Estimates, from a fitted model

Columns: ML-estimated fundamental gap [eV]; ML-estimated temperature of fusion [kelvin]; ML-estimated rigidity modulus [GPa]; ML-estimated thermal conductivity [W/(cm K)]; ML-estimated formation enthalpy [eV/atom]
AgGe3IrSe9Tl2 | 1.3 883 15.0 0.0043 -0.36
ErFe0.97Sc0.03O3 | 2.1 2017 87 0.045 -2.90
CuAl1.75Ga0.25AsS2 [No. 119] | 2.2 1476 37.3 0.032 -0.83
Zn0.6Ge0.4Cl2 | 4.5 481 8.4 0.010 -1.19
Ca9Mn2Ge3Se3O14 | 3.0 1712 38.7 0.021 -2.64
K3Dy0.6Tb0.4Si2O7 | 5.7 1608 33.4 0.015 -3.01
Mn(IO4)2 [P-3m1] | 2.2 676 22.4 0.023 -0.58
Mn0.05Al0.95N | 5.1 2509 124 0.39 -1.61
Pb0.99Pt0.01Br2 | 3.6 663 7.2 0.0050 -0.95
LuMoO3 [No. 185] | 1.3 2162 74 0.055 -2.89
Ag2CuLu2S5 | 1.9 1388 26.8 0.008 -1.26
RbS4SiSm | 3.5 1340 15.3 0.010 -1.67
AsErS4 | 2.4 1194 19.8 0.022 -0.99
Zr0.1Na0.9S3 | 2.3 614 9.2 0.012 -0.68
MoNa2O3 | 1.5 1298 52 0.053 -2.04
Cu2F2N2Si | 2.6 1029 33.2 0.029 -1.11
Na2In2SiSe6 [Cc] | 2.6 972 10.8 0.009 -0.87
Tl2CdGeS4 | 2.3 935 12.4 0.0060 -0.52
KS4SiY | 3.6 1323 15.7 0.016 -1.66
FeCl0.8OF0.2 | 2.4 1032 23.3 0.068 -1.54
Pr2Te3.94Ta0.06O11 | 3.6 1304 29.5 0.013 -2.02
CuKO4V | 1.8 1197 25.6 0.024 -2.00
In6PbSe10 | 1.6 1104 15.4 0.0076 -0.61
ZrCo3SiI6O22 | 3.1 982 26.9 0.014 -1.11